These calculated values have been blurred a little, so none is exact.

For a system consisting of WNi4 on H-terminated diamond(110) (remark: this method failed its lab check), the approximate r²SCAN with HSE06 band edges φ_Bp is about 0.8 eV.
The entry for a LaSi/Si(001) stack (remark: this method failed its lab check) records the approximate r²SCAN with HSE06 band edges φ_Bp as about 1.15 eV.
In the approximate r²SCAN with HSE06 band edges description of a HfAl3/AlGaN2(0001) stack (remark: this method failed its lab check), the φ_Bp is 2.71 eV.
Our approximate r²SCAN with HSE06 band edges estimate of the φ_Bp for Nb on α-Ga2O3(11-20) (remark: this method failed its lab check) is about 4.27 eV.
If approximate r²SCAN+rVV10 with HSE06 band edges is used for Cs2S3(010) covered by CoS2(100) (remark: this method failed a lab check: a barrier's change between two metals on one substrate), the resulting φ_Bp is about 0.7 eV.
For the φ_Bp of a V3Sn/InGaAs2(001) stack (remark: this method failed its lab check), approximate r²SCAN with HSE06 band edges yields 0.65 eV.
The approximate r²SCAN+rVV10 with HSE06 band edges prediction for the φ_Bp of monolayer GaSe on Pt3Sn(111) (remark: this method failed a lab check: a barrier's change between two contacts, against spectra) is about 1.75 eV.
